Surrogate-model predictions

| Crystal | Space group | System | Functional | Result |
|---|---|---|---|---|
| CuAu-type InGaAs2 | - | Ga on In's site next to interstitial F, an ordered alloy | ML-HSE06 | binding energy (positive if they attract) (between neutral defects) 0.15 eV |
| 2H-WS2 | P63/mmc | La_W-Be_i pair | ML-estimated HSE06 | binding energy for La_W(-2) + Be_i(+1) → La_W–Be_i(-1) 1.46 eV |
| BN | F-43m | substitutional Sc on the B site directly beside the O_N substitutional defect | estimated HSE06 | pair binding energy (O_N(0) + Sc_B(0) → O_N–Sc_B(0)) 1.62 eV |
| anatase TiO2 | I41/amd | Cl_O-Sb_Ti complex | ML-HSE06 | binding energy when E_F lies at the host's own trapped hole's level -0.87 eV |
| β-Ga2O3 | - | one Al atom in place of a host Ga atom in the first coordination shell of As on the O sublattice | surrogate HSE06 | binding energy in the neutral charge state -0.16 eV |
| HfO2 | Pca21 | nearest-neighbour configuration of one N atom in place of a host O atom and Cr at an interstitial site | ML-estimated HSE06 | binding energy (positive if they attract) (Fermi level at the host's own trapped hole's level) -3.07 eV |
| silicon | - | Sb_Si substitutional defect with the Ag_Si substitutional defect as its nearest neighbour | ML-HSE06 | fixed-charge binding energy for Ag_Si(-1) + Sb_Si(+1) → Ag_Si–Sb_Si(0) 0.76 eV |
| β-Si3N4 | - | niobium atom occupying a silicon site beside a C_N substitution | estimated HSE06 | charge-conserving binding energy for C_N(-1) + Nb_Si(0) → C_N–Nb_Si(-1) 0.13 eV |
| cuprite Cu2O | - | Nb_Cu substitutional defect and Nb occupying one Cu site side by side | ML-predicted HSE06 | reaction energy gain for Nb_Cu(+1) + Nb_Cu(+2) → Nb_Cu–Nb_Cu(+3) -0.71 eV |
| hexagonal GaN | - | P_N substitution paired with Y in place of one Ga atom | ML-HSE06 | binding energy of the pair in charge state +1 -0.18 eV |
| fluorite CaF2 | - | Mn_Ca substitutional defect in the first coordination shell of Cl substituting for F | estimated HSE06 | pair binding energy (Cl_F(+2) + Mn_Ca(+2) → Cl_F–Mn_Ca(+4)) -0.83 eV |
| quartz-type GeO2 | - | first-neighbour pair formed by Zn substituting for Ge and Zr occupying one Ge site | estimated HSE06 | binding energy with pair and constituents neutral 0.67 eV |
| C | Fd-3m | Sn_C substitutional defect and one O atom in an interstitial position side by side | surrogate HSE06 | binding energy (positive if they attract) (Sn_C(0) + O_i(0) + h⁺ → Sn_C–O_i(+1)) 1.04 eV |
| bulk 2H-WSe2 | - | nearest-neighbour configuration of the Ti_W substitutional defect and the W monovacancy | surrogate HSE06 | reaction energy gain for Ti_W(-1) + v_W(-1) → Ti_W–v_W(-2) 0.56 eV |
| MgO | Fm-3m | nearest-neighbor pair of interstitial lithium and aluminum in place of one magnesium atom | ML-HSE06 | fixed-charge binding energy for Al_Mg(+1) + Li_i(+1) + 2 e⁻ → Al_Mg–Li_i(0) 0.05 eV |
| HfZrO4 | Pc | Ba substituting for Hf with Sr substituting for Zr as its nearest neighbour, an ordered alloy | ML-estimated HSE06 | binding energy in the neutral charge state 1.08 eV |
| rhombohedral perovskite LaAlO3 | - | B on the Al sublattice in the first coordination shell of a single As atom replacing Al | ML-predicted HSE06 | pair binding energy for a Fermi level at the conduction band's bottom 0.32 eV |
| zinc-blende GaSb | F-43m | Al on Ga's site next to interstitial H | ML-predicted HSE06 | complex binding energy, Al_Ga(0) + H_i(-1) → Al_Ga–H_i(-1) 0.2 eV |
| α-Al2O3 | - | Si occupying one Al site directly beside an extra Cu atom between lattice sites | ML-estimated HSE06 | binding energy (positive if they attract) (between neutral defects) 3.42 eV |
| bixbyite Y2O3 | - | Ca_Y-La_Y complex | ML-HSE06 | Fermi-level-dependent binding energy at the conduction band's bottom 0 eV |
| molybdenite (MoS2) | P63/mmc | germanium substituting for molybdenum next to a molybdenum interstitial | estimated HSE06 | binding energy for Ge_Mo(-2) + Mo_i(+2) → Ge_Mo–Mo_i(0) 2.38 eV |
| zincite (ZnO) | - | Sn on Zn's site next to interstitial Zn | ML-HSE06 | pair binding energy for a Fermi level at the valence band's top -1.9 eV |
| wurtzite AlN | P63mc | nearest-neighbour pair of substitutional Be on the Al site and La occupying one Al site | ML-estimated HSE06 | energy released by the reaction Be_Al(0) + La_Al(+1) → Be_Al–La_Al(+1) 0.89 eV |
| monoclinic ZrO2 | P21/c | W occupying one Zr site as a nearest neighbour of S substituting for O | ML-estimated HSE06 | binding energy when E_F lies at the conduction band's bottom 0.92 eV |
| hafnon, HfSiO4 | - | Cu_Si substitutional defect next to Hf substituting for Si | ML-predicted HSE06 | binding energy (positive if they attract) (Cu_Si(0) + Hf_Si(0) → Cu_Si–Hf_Si(0)) 0.4 eV |
| cubic Sc2O3 | Ia-3 | Ba_Sc-Mg_Sc complex | ML-HSE06 | association energy for Ba_Sc(0) + Mg_Sc(-1) → Ba_Sc–Mg_Sc(-1) 0.65 eV |
| SiGe, ordered as zinc blende (the real alloy is random) | - | V_Ge-Be_i pair | ML-predicted HSE06 | charge-conserving binding energy for v_Ge(-2) + Be_i(0) → v_Ge–Be_i(-2) 2.28 eV |
| bixbyite In2O3 | - | F_i-N_i pair | surrogate HSE06 | stabilization energy of the pair in F_i(-1) + N_i(+1) → F_i–N_i(0) 0.84 eV |
| alpha-quartz SiO2 | P3221 | N at a site normally held by O in the first coordination shell of a single I atom replacing O | ML-predicted HSE06 | neutral-state association energy 3.84 eV |
| tetragonal rutile SnO2 | - | Fe on the Sn site next to a Cu_i interstitial | ML-estimated HSE06 | binding energy at E_F = the valence band's top -0.51 eV |
| A-type La2O3 | - | B_La substitutional defect immediately neighbouring substitutional Y on the La site | ML-HSE06 | binding energy (positive if they attract) (B_La(-2) + Y_La(-1) → B_La–Y_La(-3)) 0.26 eV |
| InGaZnO4 | P2/m | Br on O's site next to Li on In's site, an ordered alloy | surrogate HSE06 | binding energy evaluated at mid-gap 1.54 eV |